Machine-learning estimates, not calculations

PtGe2(110) grown on cubic GaN(110) by ML-r²SCAN+rVV10 (remark: this method failed a lab check: work of separation) -> work of separation 1.5 J/m2
Pmmn RuB2(100) on I41/amd YSi2(103) by ML-r²SCAN+rVV10 -> work of separation 2.6 J/m2
InGaP2(100) [zincblende (110)] grown on PdSe2(001) by ML-r²SCAN+rVV10 -> work of separation 0.4 J/m2
TaGe2(10-11) grown on CoGe(110) by ML-r²SCAN+rVV10 -> work of separation 3.1 J/m2
NbAs(001) grown on GdNbO4(110) by ML-r²SCAN+rVV10 (remark: this method failed a lab check: work of separation) -> work of separation 1.8 J/m2
ZrGe(110) grown on TmIn3(110) by ML-r²SCAN+rVV10 -> work of separation 2 J/m2
BaZrN2(001) grown on Cs2TeCl6(110) by ML-r²SCAN+rVV10 -> work of separation 0.5 J/m2
I41/a CaMoO4(112) on R-3m KSmS2(0001) by ML-r²SCAN+rVV10 -> work of separation 0.3 J/m2
I4/mmm Pa(110) on P63/mmc Lu(0001) by ML-r²SCAN+rVV10 -> work of separation 3 J/m2
P6422 TaSi2(10-10) on I4/mmm In(001) by ML-r²SCAN+rVV10 -> work of separation 2 J/m2
Fm-3m NiSi2(111) on Fm-3m ScSe(100) by ML-r²SCAN+rVV10 -> work of separation 1.6 J/m2
HfC(100) grown on CaNb2O6(010) by ML-r²SCAN+rVV10 (remark: this method failed a lab check: work of separation) -> work of separation 1.3 J/m2
BaCeO3(010) grown on KZnF3(100) by ML-r²SCAN+rVV10 -> work of separation 1.1 J/m2
RbBr(100) grown on SrF2(110) by ML-r²SCAN+rVV10 -> work of separation 0.3 J/m2
ScSi(010) grown on AlSb(110) by ML-r²SCAN+rVV10 (remark: this method failed a lab check: work of separation) -> work of separation 1.2 J/m2
Th(110) grown on Mo5Ge3(110) by ML-r²SCAN+rVV10 -> work of separation 2.9 J/m2
I4/mmm TaNi2(110) on P42/mnm RuO2(101) by ML-r²SCAN+rVV10 -> work of separation 3.8 J/m2
NiGe(011) grown on TmIn3(111) by ML-r²SCAN+rVV10 -> work of separation 2 J/m2
film of Li(110) on SrF2(110) (fluorite structure) by ML-r²SCAN+rVV10 (remark: this method failed a lab check: a work of adhesion's change between two substrates) -> work of separation 0.7 J/m2
IrO2(101) grown on RuO2(101) by ML-r²SCAN+rVV10 -> work of separation 4.4 J/m2
Pnma NiGe(011) on P-6m2 WN(0001) by ML-r²SCAN+rVV10 -> work of separation 3.8 J/m2
monoclinic HfZrO4(001) [ferroelectric hafnia (100)] grown on ScAlN2(010) [wurtzite (10-10)] by ML-r²SCAN+rVV10 -> work of separation 2.1 J/m2
OsSb2(010) grown on K2Te(110) by ML-r²SCAN+rVV10 -> work of separation 0.5 J/m2
Fe(110) on TiSi-ended Ti5Si3(10−11) (Mn5Si3 structure) by ML-r²SCAN+rVV10 (remark: this method has passed no lab check, and failed one on pairs that react) -> work of separation 3.7 J/m2